| crystal | symmetry | method | magnetization [T] |
|---|---|---|---|
| rhombohedral Ta15Cr3Ni4Se6S36 | R3, no. 146 | ML-r2SCAN+rVV10 | 0.044 |
| CrTeO4 | P2/m | ML-r2SCAN+rVV10 | 0.003 |
| triclinic NiCd15Ge16Sb16As16 | P1, no. 1 | ML-r2SCAN+rVV10 | 0.002 |
| orthorhombic Cu5Sc6PO13 | Pmm2, no. 25 | ML-r2SCAN+U | 0.007 |
| HfCo3Ag2As4 | Pm | ML-r2SCAN+rVV10 | 0.009 |
| monoclinic Ba5Hg2VBr16 | Cm, no. 8 | ML-HSEsol | 0.034 |
| monoclinic CaMnAl2O6 | P2_1/c, no. 14 | ML-r2SCAN+U | 0.010 |
| tetragonal CaV2FeCoGeC3 | P4mm, no. 99 | ML-r2SCAN meta-GGA | 0.012 |
| tetragonal YbNi5Zn6 | P4_2/ncm, no. 138 | ML-r2SCAN meta-GGA | 0.024 |
| orthorhombic NaMo3O8 | Amm2, no. 38 | ML-r2SCAN meta-GGA | 0.004 |
| rhombohedral CuZrGeS | R-3m, no. 166 | ML-r2SCAN meta-GGA | 0.020 |
| cubic Cs2AgCeBr6 | Fm-3m, no. 225 | ML-r2SCAN+U | 0.026 |